rhombohedral AgB3F12 [R3c, no. 161] by ML-HSE06 → predicted Eg 2.4 eV
monoclinic MnSr2Si2O7 [C2/c, no. 15] by ML-HSE06 → predicted Eg 4.3 eV